Rough figures, taken from calculations and perturbed at random

## tetragonal strontium titanium trioxide, interstitial Cu diffusion, +2 charge state, unpaired electrons: 1
approximate r2SCAN meta-GGA results
three-dimensional migration energy: 1.44 eV

## rutile tin(IV) oxide, vacancy-assisted diffusion of substitutional Y on Sn sites, -5 charge state
approximate HSE06 hybrid DFT results
remark: r2SCAN's barrier changed by -0.40 eV from the smaller supercell to the larger, so it may not be converged in the cell's size; The guest and the vacancy have formal charges of one sign, so they may repel, and be kept together only by the definition
three-dimensional migration energy: 2.47 eV